Estimates, from a fitted model

Columns: ML-estimated incompressibility [GPa]; ML-estimated volume per atom [Å^3]; ML-estimated Debye temperature θ_D [K]; ML-estimated total thermal conductivity [W/m·K]; ML-estimated fusion temperature [K]
Ti<sub>0.5</sub>V<sub>0.5</sub>As: 120 16.22 402 8 1804
In6Sb: 41 27.4 132 23 420
Ga1.97Ge0.03O3: 190 10.49 562 11 1958
Ga<sub>0.95</sub>In<sub>0.05</sub>Te: 30 30.0 177 4.1 1033
NH<sub>4</sub>P<sub>4</sub>S<sub>6</sub>Br: 13 18.92 209 1.7 463
SnTe<sub>2</sub>S<sub>4</sub>: 24 26.2 190 1.1 718
NaNi<sub>4</sub>Sb<sub>12</sub>: 78 22.9 253 12 980
La5Ti4.95Hf0.05O17.05: 140 12.53 466 1.6 1968
NaLaC₃O₈: 62 11.98 414 1.8 1077
Zn<sub>3</sub>Br<sub>2</sub>S<sub>8</sub>: 21 23.7 221 1.4 721
GaRh4: 230 13.92 373 26 1676
KAl<sub>0.4</sub>Fe<sub>0.6</sub>Si<sub>2</sub>O<sub>6</sub> (C2/c, monoclinic): 77 13.74 503 3.1 1435
Nb7Rh3B8: 280 11.43 606 25 2482
FeZr: 140 16.30 391 46 1805
Cu<sub>4</sub>Fe<sub>3</sub>BeSe<sub>8</sub>: 58 20.4 238 3.3 1095
HfCuO<sub>3</sub>: 130 11.63 393 4.1 2068
Ba<sub>0.4</sub>Sr<sub>0.6</sub>O: 80 18.68 353 2.7 2332
Mg5Al6Ge3O20: 160 9.87 731 4.8 1948
Ca<sub>0.4</sub>La<sub>0.6</sub>MnO<sub>3</sub> (Pnma, orthorhombic): 150 11.41 500 7.0 1951
Na<sub>0.2</sub>Ba<sub>0.8</sub>Os<sub>4</sub>Sb<sub>12</sub>: 110 24.1 261 2.1 1485
Ti<sub>2</sub>AlC<sub>0.6</sub>N<sub>0.4</sub>: 150 13.47 724 31 2330
SnCrO<sub>4</sub>: 210 10.76 575 9 1720
Se3Si: 14 27.3 162 2.0 658
Na2TiO3: 65 13.04 469 2.9 1273
Zn<sub>7</sub>As<sub>6</sub>S<sub>24</sub>: 26 22.6 257 2.2 879
CuH<sub>2</sub>: 60 7.43 412 5.9 599
Bi<sub>3</sub>Ca<sub>4</sub>: 40 31.9 173 1.0 1564
MnTl4Cl6 (R-3c): 23 28.8 139 0.44 690
AlZr<sub>6</sub>SiC<sub>4</sub>: 160 15.22 571 19 2650
NiCeO<sub>4</sub>: 160 11.71 435 6.7 1634
SnTe<sub>0.8</sub>Se<sub>0.2</sub>: 41 30.8 199 1.6 1011
Eu0.96Ba0.04Pd3B0.32 (Pm-3m): 130 16.83 222 16 1534